{"compound": "Pb₅Hf₄TiSe₁₅", "space_group": "No. 8", "system": "Nb substituting for Ti (Nb_{Ti}), in the growth that favours it most", "method": "ML-r²SCAN with HSE06 band edges", "remark": "further charges may be stable", "energy of defect formation with the Fermi level at the gap centre [eV]": 0.5}
{"compound": "LiDyO₂", "space_group": "No. 62", "system": "Li self-interstitial (Liᵢ), in the growth that favours it most", "method": "ML-r²SCAN with HSE06 band edges", "remark": "further charges may be stable", "energy of defect formation with the Fermi level at the gap centre [eV]": -0.4}